Estimates, from a fitted model

# ML-estimated bandgap [eV]; ML-estimated formation enthalpy [eV per atom]
CaV0.94P0.06O3: 0.9 -2.99
Cs7Mn2ZnBr13: 4.6 -1.80
MnRh2S4: 1.1 -0.67
LaV2BiO8: 2.6 -2.55
Cu3BaS3.25Te0.75: 1.3 -0.77
BaLu2O0.15Se3.85: 2.2 -2.21
Tl2Sn(AsO3)2: 2.9 -1.35
MnCuTeF: 1.7 -1.20
RbAgC2N2: 4.4 0.04
FeGa2.8Al0.2: 0.40 -0.21
AgLaSe2: 1.7 -1.49
Au2Se2S7: 1.5 0.02
NaAuSe2O8: 2.6 -0.82
Li2Ga2SnS6 (Fdd2, #43): 3.2 -0.99
CeTlSiS4: 2.5 -1.42
Re3N7: 1.3 0.21
TlHoHgTe3 (Cmcm): 1.1 -0.78
GdRhO3: 1.7 -2.45
PrDySe3: 1.6 -2.14
AgMoO3: 1.6 -1.46
zinc dihydride: 4.6 0.04
BeAs2: 1.2 -0.25
Bi1.72Sb0.28YO4Cl: 2.3 -2.18
LiVSe2O7: 2.7 -1.56